According to ML-r²SCAN, GaBiBa2O5 (space group Cmc2_1, no. 36) has an electron effective mass along c of 0.84 m_0.
At the ML-r2SCAN+rVV10 level, Bi2Ga4Ca3Te12 (space group I422, no. 97) shows an electron effective mass along c of 0.31 m_0.
At the ML-r²SCAN level, OsAmCsO6 (space group P312, no. 149) shows an electron effective mass along c of 9.3 m_0.
At the ML-r²SCAN level, NaAgPd2F6 (space group R3) shows an electron effective mass along c of 3.2 m_0.